Provenance: each value below was estimated by a machine-learned model emulating the named method, and none was calculated or measured. Some random noise has been added.

Here the segregation energy per atom (most stable interface position minus a position inside the semiconductor) for the Ta_i defect at the interface of Sr on Si(110) (remark: an idealized interface) is given by ML-r2SCAN as about -0.9 eV.
Within the ML-HSE06 approximation, the pairwise binding energy for monolayer WS2 with an added Zn atom on top of the layer sitting right next to Na on the W sublattice (remark: all defects neutral) takes the value about 2.56 eV.
For a system consisting of an interstitial Na atom at the boundary between Si(001) and a film of amorphous Al2O3 (remark: an idealized interface; a learned potential made the glass), the ML-r2SCAN bulk-to-interface segregation energy is -3.3 eV.
With ML-r2SCAN, the segregation energy for an interstitial Au atom at the interface of amorphous CaO on Si(001) (remark: an idealized interface; a learned potential made the glass) is -1.04 eV.
The neutral-pair binding energy (positive when the pair is more stable than its separate neutral parts) that ML-HSE06 assigns to the Ni interstitial in the first coordination shell of one Si atom in place of a host Sn atom in rutile SnO2 is about 1.32 eV.
Our ML-r2SCAN estimate of the relaxed work of adhesion for In(101) on α-cristobalite-type SiO2(101) with an amount of Zr equivalent to 0.56 ML between them (remark: not checked against measurements) is 0.40 J/m².
The ML-HSE06 prediction for the neutral-pair binding energy (positive when the pair is more stable than its separate neutral parts) of Mo at an interstitial site directly beside an extra Ni atom between lattice sites in CdTe is 1.54 eV.
Going by ML-HSE06, the binding energy (energy released when two neutral defects form a neutral pair) for an extra Ag atom between lattice sites adjacent to Be occupying one Si site in SiGe should be 1.67 eV.
Entry for Si (Fd-3m) containing the Ru interstitial attached to a vacancy whose nearest neighbours include four Zn: ML-HSE06 trap binding energy (last interstitial only, all species neutral, positive if trapped) = 2.4 eV.
